formula  symmetry  method  least unscreened plasma energy over polarisations [eV]
LaBa2Al  P4/mmm  ML-r2SCAN meta-GGA  1.85
rhombohedral Ca₃Pd₇Ag₂  R3̄m  ML-r2SCAN meta-GGA  2.94
orthorhombic Ca₂AgSn₃  Fmmm  ML-r2SCAN meta-GGA  1.94
hexagonal Nb₂PdSb  P6₃/mmc  ML-r2SCAN meta-GGA  3.33
orthorhombic TaRh₄In₃  Pmmn  ML-r2SCAN meta-GGA  2.17
hexagonal CaMgCu₁₀  P6̄2m  ML-r2SCAN meta-GGA  5.28
Sc2Pd4GaW  P-3m1  ML-r2SCAN meta-GGA  2.83
hexagonal SrPd  P6₃/mmc  ML-r2SCAN meta-GGA  2.56
La2Co3Ga5  Ibam  ML-r2SCAN meta-GGA  1.60
orthorhombic ordered CaHfAl₀.₇₅In₀.₂₅Ir₂  Pmc2₁  ML-r2SCAN meta-GGA  1.93
rhombohedral YCaS₂  R3m  ML-r2SCAN+rVV10  1.15
orthorhombic Ba₄Zn₃Ga  Pmm2  ML-r2SCAN meta-GGA  1.26
trigonal SrSCu₂Si₂  P3̄m1  ML-r2SCAN meta-GGA  2.03
orthorhombic MoSnBi  Fddd  ML-r2SCAN meta-GGA  2.51
tetragonal LaIrAuSnAs  P4/nmm  ML-r2SCAN meta-GGA  3.53
rhombohedral Ba₂CuCa₆Ti  R3̄m  ML-r2SCAN meta-GGA  1.55
tetragonal BaPt₅MgP₂  P4/mmm  ML-r2SCAN meta-GGA  2.81
rhombohedral Ho₂AuZn₁₆  R3m  ML-r2SCAN meta-GGA  3.88
orthorhombic NiPd₃Y₂  Cmmm  ML-r2SCAN meta-GGA  3.34
tetragonal Hf₁₅Al₅Ga₄Ru₁₆  P4̄  ML-r2SCAN meta-GGA  1.61
rhombohedral LaRuZn₃  R3m  ML-r2SCAN meta-GGA  3.29
Co4Rh5Pt  Amm2  ML-r2SCAN meta-GGA  4.45
trigonal TaCo₂B₄  P3  ML-r2SCAN meta-GGA  2.14
tetragonal Rh₅Zn₂GaB₂  P4/mbm  ML-r2SCAN meta-GGA  3.21